Estimated by a model fitted to DFT

Task: estimate the ML-estimated r2SCAN+rVV10 result for Sc2S3(001) covered by Ba3SiO5(112).
Answer: work of separation per unit area 0.7 J/m2

Q: What does ML-estimated r2SCAN+rVV10 give for P4mm PbTiO3(100) on Fm-3m PbSe(110)?
A: The work of separation per unit area is 0.6 J/m2.

Q: What does ML-estimated r2SCAN+rVV10 give for Fm-3m Ir2P(110) on Pmmn RuB2(110)?
A: The work of separation per unit area is 4.1 J/m2.

Q: What does ML-estimated r2SCAN+rVV10 give for GaSb(110) covered by Ni3Ge(111) (remark: this method failed a lab check: work of separation)?
A: The work of separation per unit area is 1.8 J/m2.

Task: estimate the ML-estimated r2SCAN+rVV10 result for Na2Se(110) covered by Hf2Si(001) (remark: this method failed a lab check: work of separation).
Answer: work of separation per unit area 1.4 J/m2

Task: estimate the ML-estimated r2SCAN+rVV10 result for Pnma PtSi(011) on I-42m V3S(110).
Answer: work of separation per unit area 2.9 J/m2

Q: What does ML-estimated r2SCAN+rVV10 give for P63/mmc TlInS2(0001) on Cmcm InVO4(010)?
A: The work of separation per unit area is 0.5 J/m2.

Task: estimate the ML-estimated r2SCAN+rVV10 result for CaIr2P2(10-10) covered by LaSe(100) (remark: this method failed a lab check: work of separation).
Answer: work of separation per unit area 1.6 J/m2

Task: estimate the ML-estimated r2SCAN+rVV10 result for Sr3Ti2O7(001) covered by CeO2(110).
Answer: work of separation per unit area 0.8 J/m2

Q: What does ML-estimated r2SCAN+rVV10 give for Ni2Si(100) covered by Mo(111)?
A: The work of separation per unit area is 4.8 J/m2.

Q: What does ML-estimated r2SCAN+rVV10 give for AlB2(10-11) covered by Cu(100)?
A: The work of separation per unit area is 2.9 J/m2.

Q: What does ML-estimated r2SCAN+rVV10 give for Lu2WO6(001) covered by TiCoSb(110)?
A: The work of separation per unit area is 1.8 J/m2.